Machine-learning estimates, not calculations

| Crystal | Functional | Remark | Work of separation [J/m²] |
|---|---|---|---|
| Im-3m Nb(110) on I41/amd LuPO4(110) | ML-predicted r2SCAN+rVV10 | this method failed a lab check: work of separation | 1.33 |
| orthorhombic Cu2GeTe3(101) with a hexagonal Lu(0001) overlayer | ML-predicted r2SCAN+rVV10 | - | 2.38 |
| cubic Ag(100) with a cubic YZn(100) overlayer | ML-predicted r2SCAN+rVV10 | - | 2.35 |
| cubic ZnAl2O4(111) with an orthorhombic AuSn4(001) overlayer | ML-predicted r2SCAN+rVV10 | this method failed a lab check: work of separation | 1.88 |